Surrogate-model predictions

At the estimated HSE06 level, a Zr-on-Hf substitution adjacent to a Co interstitial in polar orthorhombic hafnium(IV) oxide [Pca2_1, #29] shows a binding energy (positive if they attract) (Zr_Hf(-1) + Co_i(-2) → Zr_Hf–Co_i(-3)) of 0.33 eV. According to ML-HSE06, a Na-on-Al substitution adjacent to a Si-on-Al substitution in theta-aluminum(III) oxide has a binding energy (positive if they attract) (Na_Al(+1) + Si_Al(+1) → Na_Al–Si_Al(+2)) of -0.02 eV. According to ML-estimated HSE06, a Ga-on-O substitution adjacent to a Ge-on-Si substitution in quartz (silicon(IV) oxide) [P3_221, #154] has a binding energy (positive if they attract) (Ga_O(-1) + Ge_Si(0) → Ga_O–Ge_Si(-1)) of 0.93 eV. According to estimated HSE06, a substitutional Ag atom adjacent to a substitutional Ge atom in Si (elemental silicon) (remark: shallow levels aren't counted) has a transition level below conduction band (+1/0) of 0.95 eV.